The numbers that follow are not calculations or measurements: all are machine-learned estimates of what the specified method would give. Some random noise has been added.

The ML-predicted HSE06 data give the neutral binding energy (referenced to the two isolated neutral defects, positive if pairing is favoured) for the Pd interstitial paired with a single F atom replacing Sb at nearest-neighbour distance in GaSb as about 1.8 eV.
If ML-predicted HSE06 is used for the Ru interstitial directly beside Ni on the Ge sublattice in rutile GeO2 (remark: all defects neutral), the resulting pairwise binding energy is about 3.6 eV.
The ML-predicted HSE06 functional places the interstitial-to-cluster binding energy for the complex formed when an extra C atom between lattice sites joins the BeV complex in Ge (Fd-3m) (remark: all defects neutral) at 5.00 eV.
Q: What is the ML-predicted HSE06 neutral-state binding energy for SiGe, ordered as zinc blende (the real alloy is random) containing interstitial Ru and an extra Al atom between lattice sites as nearest neighbours? A: 1.32 eV.
At the ML-predicted HSE06 level, the neutral-pair binding energy for the 1NN complex of Be on the Ge sublattice with B at a site normally held by Ge in Ge is about 0.22 eV.
System: C on the Ge sublattice at the interface between Gd5Si3 and Ge(111) (remark: an idealized interface); functional: ML-predicted r2SCAN; segregation energy per atom (most stable interface position minus a position inside the semiconductor): about -1.4 eV.
With ML-predicted HSE06, the neutral-pair binding energy (positive when the pair is more stable than its separate neutral parts) for an interstitial Zn atom and the B_i defect in adjacent positions in the litharge-type SnO lattice is 0.94 eV.
Method: ML-predicted HSE06; property: neutral-pair binding energy; structure: an extra Nb atom between lattice sites paired with one Co atom in place of a host La atom at nearest-neighbour distance in LaAlO3 (R-3c); value: 7.61 eV.
Here the segregation energy per dopant atom for the Sr5Ge3 (relaxed from COD 8101451)/Si(110) heterointerface hosting one Zr atom in an interstitial position (remark: an idealized interface) is given by ML-predicted r2SCAN as about -2.1 eV.
We consider one H atom in an interstitial position and Br on the Si sublattice side by side in SiGe, for which the ML-predicted HSE06 defect binding energy (pair and separate parts all uncharged, positive means bound) is 1.9 eV.
For one Ba atom in place of a host Be atom next to La occupying one Be site in wurtzite BeO, the ML-predicted HSE06 binding energy (cost of moving the two defects far apart, all species neutral) is 0.5 eV.
Our ML-predicted r2SCAN+rVV10 estimate of the film-substrate work of separation (including relaxation, with the impurity remaining on the surface where it is more stable) for the interface between Cd(0001) and Al2O3(100) (β-gallia structure) containing 3.1 Ti atoms per square nanometre (remark: this method failed a lab check: a work of adhesion's change between two substrates) is 0.6 J/m2.
The ML-predicted r2SCAN number for the interface segregation energy (referenced to the dopant inside the semiconductor, negative if the best interface site attracts it) of the Sc interstitial at the interface of Nb3Ge on Ge(110) (remark: an idealized interface) is -2.5 eV.
In ML-predicted r2SCAN, the segregation energy (energy change on moving the dopant from inside the semiconductor to its most stable interface site) associated with an extra Na atom between lattice sites located at the Ge(111)/Zr2Rh boundary (remark: an idealized interface) is about -1.3 eV.
In this work, the dopant segregation energy (best interface site relative to the semiconductor interior, negative if the interface is preferred) for an interface between amorphous Lu0.8Ti0.2O1.6 and Si(001) containing the Se-on-Si substitution (remark: an idealized interface; a learned potential made the glass) at the ML-predicted r2SCAN level is -1.4 eV.
Based on ML-predicted HSE06, the pairing energy (isolated neutral defects minus neutral pair, positive if bound) for an extra Ti atom between lattice sites immediately neighbouring one C atom in place of a host O atom in α-Al2O3 is estimated at about 7.3 eV.
The short answer is that the ML-predicted r2SCAN+rVV10 relaxed work of separation for an overlayer of Fe(110) on rutile-type ZnF2(110) with C impurities at 9.7e14 cm⁻² at the buried interface (remark: this method failed a lab check: a work of adhesion's change between two substrates) is 1.2 J/m2.
ML-predicted r2SCAN | interstitial Sc at the SiGe(001) face beneath a layer of NbSi2 (remark: an idealized interface) | interface segregation energy | about -1.9 eV
